These calculated values have been blurred a little, so none is exact

{"compound": "SiC (silicon carbide)", "space_group": "F4̄3m, #216", "system": "Ta interstitial migration, 3C, charge state +1", "method": "approximate r2SCAN meta-GGA", "remark": "r2SCAN's barrier changed by -0.30 eV from the smaller supercell to the larger, so it may not be converged in the cell's size; In r2SCAN, at the lowest form, the triplet lies only +0.33 eV from the closed shell before it relaxes, and it has a path only in the smaller cell", "migration barrier for 3D diffusion [eV]": 0.91}
{"compound": "Co (cobalt)", "space_group": "P6₃/mmc, #194", "system": "N interstitial migration, hcp", "method": "approximate r2SCAN meta-GGA", "migration energy barrier E_m parallel to the (0 0 1) plane [eV]": 1.35}